ML estimates for known or invented materials (not first-principles results):

[ML-r2SCAN] Ca3Mg6TiFe20B2W8 in P4/mbm: spin polarisation at Fermi level = -13 %
[ML-r2SCAN+U] Mn2Fe3B8Te24F10 in Cm, at 300 K: lattice thermal conductivity = 1.3 W/(m K)
[ML-r2SCAN+U] Sc4As5O13 in P-1: predicted gap slope with log volume = 0.9 eV
[ML-r2SCAN] NaInTiO4 in Pnma: total infrared intensity = 5748 km/mol